crystal	symmetry	method	formation enthalpy [eV per atom]
C14H14Cl2Zr	C2/c, monoclinic	ML-r2SCAN+rVV10	-0.22
Bi1 O8 Pt3	P63mc, hexagonal	ML-DFT-r2SCAN	-0.65
Pd9 Zn5 Zr4	Cmmm, orthorhombic	ML-DFT-r2SCAN	-0.66
Os1 Pd1 Zr2	Pnn2, orthorhombic	ML-DFT-r2SCAN	-0.61
Ba4LuTe3O12	P-4m2	ML-r2SCAN+U	-2.42
Fe4 Na3 Nd1 O12	Im-3m, cubic	ML-r2SCAN+U	-1.74
Al1 In2 O4	P-1, triclinic	ML-DFT-r2SCAN	-2.22
Ca1 Sn1 Tm1	F-43m, cubic	ML-DFT-r2SCAN	-0.60